The following values are all machine-learning estimates of the named functional's results, rather than calculations or measurements. Some random noise has been added.

The estimated HSE06 data give the binding energy of the complex (neutral pair from neutral constituents, energy cost of separating the pair) for the Na–B complex (NaSi–BSi) in tetragonal HfSiO4 (hafnium silicate) (I4_1/amd) as about 1.4 eV.
The estimated HSE06 number for the pairing energy for neutral defects (energy released on pairing) of Pd on Ge's site next to interstitial Hf in diamond-cubic Ge (Fd-3m) is 2.1 eV.
Note on the complex formed by Sb on the Al site and Au on the Al site in corundum (Al₂O₃): pairing energy for neutral pair from neutral constituents (positive if bound) with estimated HSE06 is about 6.60 eV.
The binding energy (positive if they attract) (between neutral defects) obtained with estimated HSE06 for a Pt_Ge-S_i pair in zincblende Si0.5Ge0.5 (ordered alloy phase) is 0.49 eV.
